Predictions of a model fitted to DFT (not first-principles results):

Within ML-r2SCAN, a-Al2O3 with a crystalline IrC metal gate (remark: a learned potential made the glass) is found to have an unrelaxed work of adhesion of 1.5 J m-2.
Within ML-r2SCAN, ordered Ba0.5Sr0.5PtGa (space group P-3m1) is found to have a plasma frequency ω_p of 4.8 eV.
Within ML-r2SCAN+rVV10, AcH2I (space group P-3m1) is found to have an effective mass of a hole (m*_h) of 1.0 m_e.
a-Zn–Ga–Si–In–O (18.9 at.% Zn, 11.4 at.% Ga, 8.4 at.% Si, 3.4 at.% In and 57.9 at.% O) was studied in ML-r2SCAN+rVV10 (remark: a learned potential made the glass), where its density ρ equals 4.8 g/cm^3.
Within ML-r2SCAN with hybrid band edges, an a-B0.8Mg0.2O1.2N0.13/4H-SiC stack (remark: a learned potential made the glass; this method failed a lab check) is found to have a conduction band offset (B0.8Mg0.2O1.2N0.13 minus 4H-SiC) of 2.8 eV.
the Al0.25In0.75As/In0.1875Al0.8125As0.1875Sb0.8125 heterojunction grown on GaSb(001) was studied in ML-HSE06 + SOC (remark: this method failed a lab check), where its E_c(In0.1875Al0.8125As0.1875Sb0.8125) - E_c(In0.75Al0.25As) equals 1.1 eV.
BGaMn2O5 (space group P-1) was studied in ML-r2SCAN+U+rVV10, where its shear modulus μ equals 51 GPa.
a Sb2Te (0001) (P-3m1)/BaF2 (110) (Fm-3m) junction was studied in ML-r2SCAN+rVV10 (remark: this method failed a lab check), where its interface separation energy equals 0.2 J m-2.